Estimates from a network trained on simulations for materials that may not exist (not simulated directly).

ML-DFT-r2SCAN gives the (0001) surface of NiIr3 (space group P63/mmc) a surface energy of 2.25 J/m².
ML-DFT-r2SCAN gives Al3Fe4Ir9Ni8 (space group P21/m, #11) an estimated band gap of 0.00 eV.
ML-DFT-r2SCAN gives TaPt3/GaAs(110) an interface energy of 1.00 J/m².
ML-r²SCAN+rVV10 with HSE06 band edges gives the cubic BaO(100)/cubic GeTe(111) heterointerface a valence offset (film less substrate) of -2.06 eV.
ML-DFT-r2SCAN predicts that BeHfN2 (space group P63/mmc, #194) has a shear modulus of 73 GPa.
ML-DFT-r2SCAN gives non-crystalline Mg0.26Al0.27Si0.25La0.22O1.5 (remark: a learned potential made the glass) an estimated gap with tail states of 4.23 eV.
ML-DFT-r2SCAN predicts that Al8CoZr2 (space group P4/mmm, #123) has a shear modulus of 82 GPa.
ML-DFT-r2SCAN predicts that Co2MnNi8 (space group C2/m, #12) has a plasma frequency of 5.53 eV.
an ML model of a dielectric-dependent hybrid with spin–orbit coupling gives KNbO3/AlScO3 on BiInO3(001) (remark: this method failed a lab check) a hole barrier from the first layer into the second of 0.39 eV.
ML-DFT-r2SCAN gives a neutral O vacancy in In3HfO6 (space group R-3) (O-rich) a formation energy of 3.53 eV.
ML-DFT-HSE06 gives AsSbSn (space group R3m, #160) an estimated band gap of 0.00 eV.
ML-r²SCAN+rVV10 gives amorphous P59B41 oxide (remark: a learned potential made the glass) a formation energy of -2.35 eV/atom.